hexagonal CuPt2Ag3Y3 (P-62m, No. 189) / ML-r2SCAN / transverse elastic wave velocity vt: 1.90 km/s
orthorhombic SrGdCsO3 (Cmcm, No. 63) / ML-r²SCAN+rVV10 / transverse elastic wave velocity vt: 2.22 km/s
triclinic SrFeTcSbRuO9 (P-1, No. 2) / ML-r²SCAN+U / transverse elastic wave velocity vt: 3.23 km/s
orthorhombic AuCu2Y (Cmmm, No. 65) / ML-r2SCAN / transverse elastic wave velocity vt: 1.76 km/s